Mg-doped Cu at 650 K was studied in ML-r2SCAN, where its Gibbs free energy of grain boundary segregation equals -0.46 eV.

Si$_{22.4}$Ta$_{10.1}$O$_{62.8}$N$_{4.7}$ glass was studied in ML-r2SCAN (remark: a learned potential made the glass), where its predicted E$_{g}$ (with band tails) equals 3.19 eV.

Within ML-r2SCAN, a dilute Pd solute in Mn (P4132) is found to have an enthalpy of solution from the pure element of -0.67 eV.

C$_{2}$GaTi$_{3}$ MAX phase was studied in ML-r2SCAN, where its electron-phonon resistivity at 300 K equals 18.5 μΩ·cm.